Machine-learning estimates, not calculations

{"compound": "NaI(100) [Fm-3m] deposited on HfSe2(0001) [P-3m1]", "method": "ML-predicted r2SCAN+rVV10", "ideal work of separation [J/m2]": 0.21}
{"compound": "Be(0001) [P63/mmc] deposited on YGa2(10-11) [P6/mmm]", "method": "ML-predicted r2SCAN+rVV10", "ideal work of separation [J/m2]": 2.32}
{"compound": "Sc2Te3(001) [Fddd] deposited on Ag2BaSnS4(001) [I222]", "method": "ML-predicted r2SCAN+rVV10", "ideal work of separation [J/m2]": 0.54}
{"compound": "CaAgP(0001) [P-62m] deposited on Ba2NF(01-12) [R-3m]", "method": "ML-predicted r2SCAN+rVV10", "ideal work of separation [J/m2]": 1.23}
{"compound": "I41/amd Sn(100) on I41/amd ScPO4(100)", "method": "ML-predicted r2SCAN+rVV10", "remark": "this method failed a lab check: work of separation", "ideal work of separation [J/m2]": 0.4}
{"compound": "Ti2N(110) [P42/mnm] deposited on Ta2Si(101) [I4/mcm]", "method": "ML-predicted r2SCAN+rVV10", "ideal work of separation [J/m2]": 4.28}
{"compound": "TaSe3(10-1) [P21/m] deposited on HoHg(111) [Pm-3m]", "method": "ML-predicted r2SCAN+rVV10", "ideal work of separation [J/m2]": 2.38}
{"compound": "Fm-3m Ag(111) on Cmcm ZrSi2(021)", "method": "ML-predicted r2SCAN+rVV10", "ideal work of separation [J/m2]": 2.04}